Estimates, from a fitted model

compound | ML-estimated fundamental gap [electron volts]
Eu₉Dy₄O₁₅ 1.50
Na₃Sc₂P₂.₇As₀.₃O₁₂ 5.55
Fe₀.₂₄Co₀.₇₆Sb₂O₄ 2.14
Hg₃AsS₃.₈₄ClO₀.₁₆ 2.43
Cs₃Sb₁.₁₉Bi₀.₈₁Br₉ 2.39
K₃B₈BrO₁₃ 6.72
Ge₀.₈Si₀.₂Hg₂Se₄ 1.30
Li₀.₉Zn₀.₁Sn₁.₉Ga₀.₁N₃ (Cmc2₁) 2.02
NdBSb₂O₈ 3.49
GaAs₀.₄₄P₀.₅₆ (F4̄3m) 2.02
AsIrS 1.62
LaTi0.96H0.04O3 0.17
B0.6Ti0.4BrO 2.19
CaCd₁.₈Mg₀.₂P₂ (P3̄m1) 1.59
SrBrI 5.54
SnMnLi₄Te₄S 1.27
KSiAsS₅ 2.65
GaAs₀.₇₄P₀.₂₆ (F4̄3m) 1.72
Ba₃P₂NiO₉ 4.51
Cs₂SnBr₀.₃₁Cl₅.₆₉ 4.36
LaSbS₂Cl₂ 2.45
Na₀.₀₃Li₀.₉₇NbSe₂ 1.04
MnFe2S4 0.77
Pb₀.₂₅Sn₀.₇₅Br₂ 3.11